Within ML-r²SCAN, CaNiAs in P-6m2, #187 is found to have a luminous transmittance of a 10 nm thick film of 47.5 %. Sr4Si3Ag2GePd2 in P-4, #81 was studied in ML-r²SCAN, where its luminous transmittance of a 10 nm thick film equals 37.0 %. Ti4PtCu in R3m, #160 was studied in ML-r²SCAN, where its luminous transmittance of a 10 nm thick film equals 18.7 %. Within ML-r²SCAN, Sr36Mg4Zr18Zn7Ni3 in R-3, #148 is found to have a luminous transmittance of a 10 nm thick film of 35.5 %. Within ML-r²SCAN, WInAl4 in P6322 is found to have a luminous transmittance of a 10 nm thick film of 12.6 %. Within ML-r²SCAN, Mg2NIn in P4mm is found to have a luminous transmittance of a 10 nm thick film of 41.6 %. Within ML-r²SCAN, V4AuOC2 in P-6m2, #187 is found to have a luminous transmittance of a 10 nm thick film of 19.5 %. Within ML-r²SCAN, YTiSn in Cmmm is found to have a luminous transmittance of a 10 nm thick film of 26.8 %. Within ML-r²SCAN, BaAu4ZnIn in I-4m2, #119 is found to have a luminous transmittance of a 10 nm thick film of 23.0 %. Within ML-r²SCAN, Sc5Ni2 in C2/c, #15 is found to have a luminous transmittance of a 10 nm thick film of 26.4 %. IrMnPtZn in F-43m was studied in ML-r²SCAN, where its luminous transmittance of a 10 nm thick film equals 21.0 %. Within ML-r²SCAN, Ta2MoN in P21/c is found to have a luminous transmittance of a 10 nm thick film of 17.8 %. Ti6IrZr in Pm-3 was studied in ML-r²SCAN, where its luminous transmittance of a 10 nm thick film equals 22.1 %. Within ML-r²SCAN, Ba2PdNi3Fe4 in P-4m2, #115 is found to have a luminous transmittance of a 10 nm thick film of 26.9 %. Within ML-r²SCAN, Sc16Co21Cu3Ru8 in P4/mmm is found to have a luminous transmittance of a 10 nm thick film of 20.4 %. Within ML-r²SCAN, Y2Ir2Ga3 in C2/m, #12 is found to have a luminous transmittance of a 10 nm thick film of 32.3 %. SrAg5Sn2Pt5 in P3, #143 was studied in ML-r²SCAN, where its luminous transmittance of a 10 nm thick film equals 29.3 %. Pd5AlGe in P4/mmm, #123 was studied in ML-r²SCAN, where its luminous transmittance of a 10 nm thick film equals 18.8 %. Within ML-r²SCAN, Sr2RuCo3Ge4 in P-4m2, #115 is found to have a luminous transmittance of a 10 nm thick film of 33.1 %. Ba2Pt3ZnAl4 in P-4m2 was studied in ML-r²SCAN, where its luminous transmittance of a 10 nm thick film equals 30.6 %. TbYbCr4Ag4 in P1 was studied in ML-r²SCAN, where its luminous transmittance of a 10 nm thick film equals 28.7 %. Within ML-r²SCAN, CaLaNiZn in Amm2, #38 is found to have a luminous transmittance of a 10 nm thick film of 29.4 %. Within ML-r²SCAN, W2Pd6Au in C2/m, #12 is found to have a luminous transmittance of a 10 nm thick film of 13.6 %. Within ML-r²SCAN, Ga6RhTe2 in P-62m is found to have a luminous transmittance of a 10 nm thick film of 13.9 %.